Predictions of a model fitted to DFT for possibly hypothetical materials

crystal; space group; system; functional; result
Rb6Ag3Br5Cl4; R-3m; -; ML-r2SCAN+rVV10; electron effective mass 0.46 m₀
Rb2Tl14SiSn7Bi8; P4/nmm; -; ML-DFT (r2SCAN); shear modulus G 8.9 GPa
YNi2Sn2; I4/mmm; (001) face; an ML model of the study of adsorption in HSE06+D4 (starting from r2SCAN's structures); H adsorption energy (HSE06+D4) -0.21 eV
Ti2TaMg; Cmcm; -; ML-DFT (r2SCAN); formation enthalpy 0.08 eV per atom